Sc<sub>4</sub>PdPt<sub>2</sub>Ir (R-3m, no. 166) by ML-r2SCAN meta-GGA → minimum reflectance of the dip 22.2 %
Sr3Co3Ag3SbW3Se14 (P-3) by ML-HSE06 hybrid DFT → electronic polarizability 85 Å³ per formula unit
YIn5 (P6/mmm) by ML-r2SCAN meta-GGA → interband part of Im ε(ω) at a photon energy of 1.25 eV 52.9
CaMgSiO4 (Cmcm) by ML-r2SCAN+SOC → band gap E<sub>g</sub> including spin-orbit coupling (r2SCAN) 5.00 eV
HfSnO<sub>4</sub> (Pca2<sub>1</sub>, no. 29) by ML-r2SCAN shifted to the HSE06 gap+SOC → estimated energy difference ΔE (absorption onset minus band gap) 0.325 eV
FeAl<sub>6</sub>Zn<sub>5</sub> (Cmmm, no. 65) by ML-r2SCAN meta-GGA → net magnetization 0.011 T
Ca<sub>5</sub>Pd<sub>4</sub>Au<sub>10</sub> (P6/mmm, no. 191) by ML-r2SCAN meta-GGA (remark: probably metallic, and in good metals electrons carry most of the heat) → glass limit of κ<sub>lat</sub> 0.518 W/(m K)
V₂MnCoCu₂Ru₂ (P4̄m2) by ML-r2SCAN meta-GGA → VLT (10 nm film) 11.3 %
Ba<sub>2</sub>Bi<sub>2</sub>O<sub>7</sub> (Imma, no. 74) by ML-r2SCAN meta-GGA → specific heat c<sub>v</sub> at 298 K 0.286 kJ/(kg K)
samarium tantalum oxynitride perovskite by ML-r2SCAN+rVV10 shifted to the HSE06 gap → long-wavelength birefringence 0.34
HfRh3Zn2 (P-3m1) by ML-r2SCAN meta-GGA → ω<sub>p</sub>,max 4.13 eV
Ti<sub>5</sub>Si<sub>3</sub>C (P6<sub>3</sub>/mcm, no. 193) by ML-r2SCAN meta-GGA → interband part of Im ε(ω) at a photon energy of 1 eV 24.0